Machine-learning estimates, not calculations

film of hexagonal LaGa<sub>2</sub> (10-11) on tetragonal CuAl<sub>2</sub> (110) by estimated r2SCAN+rVV10 => ideal work of separation 1.97 J m-2
F-43m BP(110) on P63mc BeO(10-10) by estimated r2SCAN+rVV10 => ideal work of separation 0.91 J m-2
film of hexagonal Pd<sub>2</sub>Si (0001) on L12 VIr<sub>3</sub> (111) by estimated r2SCAN+rVV10 => ideal work of separation 3.98 J m-2
Im-3m Li(110) on Pnnm RuP2(010) by estimated r2SCAN+rVV10 (remark: this method failed a lab check: work of separation) => ideal work of separation 2.08 J m-2
film of tetragonal WB (001) on hexagonal Tm (10-11) by estimated r2SCAN+rVV10 => ideal work of separation 3.79 J m-2
I4/m Ba2CaWO6(110) on I41/amd BaCu2O2(001) by estimated r2SCAN+rVV10 => ideal work of separation 2.02 J m-2
film of cubic TiC (100) on hexagonal Tm (0001) by estimated r2SCAN+rVV10 => ideal work of separation 3.07 J m-2
Au(001) on LaInO3(001) (orthorhombic perovskite structure) by estimated r2SCAN+rVV10 (remark: this method failed a lab check: a work of adhesion's change between two substrates) => ideal work of separation 1.2 J m-2
film of wurtz-stannite Cu<sub>2</sub>HgSiS<sub>4</sub> (010) on wurtz-stannite Cu<sub>2</sub>MgSiS<sub>4</sub> (010) by estimated r2SCAN+rVV10 => ideal work of separation 0.77 J m-2
film of orthorhombic MgSiN<sub>2</sub> (100) on tetragonal K<sub>2</sub>PdCl<sub>4</sub> (111) by estimated r2SCAN+rVV10 => ideal work of separation 0.61 J m-2
I41/amd BaCu2O2(100) on P-3m1 Ba3MgNb2O9(0001) by estimated r2SCAN+rVV10 => ideal work of separation 1.57 J m-2
film of orthorhombic YGe (010) on fcc Pd (110) by estimated r2SCAN+rVV10 => ideal work of separation 4.3 J m-2